interface between Ga (010) and ZnAl₂O₄ (001) (spinel structure) | ML-r2SCAN+rVV10 with HSE06 band edges | electron injection barrier: 2.58 eV
interface between W (110) and Ta₃N₅ (110) (pseudobrookite structure) | ML-r2SCAN+rVV10 with HSE06 band edges | electron injection barrier: 0.35 eV
interface between Cu (111) and Na₂O (111) (antifluorite structure) | ML-r2SCAN+rVV10 with HSE06 band edges | electron injection barrier: 2.56 eV
interface between CoAl (110) and C (110) (diamond structure) | ML-r2SCAN+rVV10 with HSE06 band edges | electron injection barrier: 4.13 eV
Hf(0001) on ZrO2-ended BaZrO3(001) (cubic perovskite structure) | ML-r2SCAN+rVV10 with HSE06 band edges | electron injection barrier: 0.65 eV
interface between CuPd (110) and CaTiO₃ (100) (orthorhombic perovskite structure) | ML-r2SCAN+rVV10 with HSE06 band edges | electron injection barrier: 0.45 eV
Au(111) on YTaO4(010) (M′-fergusonite structure) | ML-r2SCAN+rVV10 with HSE06 band edges | electron injection barrier: 1.93 eV
interface between Sr (111) and LaOBr (001) (matlockite structure) | ML-r2SCAN+rVV10 with HSE06 band edges | electron injection barrier: 0.42 eV